# Properties predicted by machine learning

ML-r²SCAN+rVV10 shifted to the HSE06 gap run on trigonal Cs₄K₂Ge₃F₁₈ (space group P3̄m1) finished: constringence = 101
ML-r²SCAN shifted to the HSE06 gap run on Mg9V6W2O30 (space group C2/m) finished: constringence = 24.5